Task: estimate the ML-r2SCAN with HSE06 band edges result for the ZrIr3/diamond(100) contact (remark: this method failed a lab check).
Answer: electron barrier 4.30 eV